Within ML-DFT (r2SCAN), intermetallic ScMg₁₁Zn (C2/m) is found to have a plasma energy of 4.52 eV.
SrRuNbO6 (P312) was studied in ML-DFT (r2SCAN), where its bulk modulus B equals 105 GPa.
KYSiS₄ (P2₁) was studied in ML-hybrid DFT (HSE06), where its electronic dielectric constant equals 4.16.
a-Ge–As–Te–Se (23 at.% Ge, 10 at.% As, 37 at.% Te and 30 at.% Se) was studied in ML-r2SCAN+rVV10 (remark: a learned potential made the glass), where its density equals 4.88 g/cm³.
Within ML-hybrid DFT (HSE06), KPtTeO6 (P312) is found to have an estimated bandgap of 0.94 eV.
Within ML-DFT (r2SCAN), SrHfTi₃N₆ (strontium hafnium titanium nitride) (P1) is found to have a ΔHf of -1.68 eV atom⁻¹.
Within ML-r2SCAN with HSE06 band edges, a Ni dopant on a Cu site (Ni_Cu) in BiCuPdS₃ (bismuth copper palladium sulfide) (P2₁2₁2₁) (remark: further charges may be stable) is found to have a (0/+) thermodynamic transition level above the valence band edge of 0.74 eV.
intermetallic Sr₂In₆Sn (P3̄m1) was studied in ML-DFT (r2SCAN), where its ΔHf equals -0.40 eV atom⁻¹.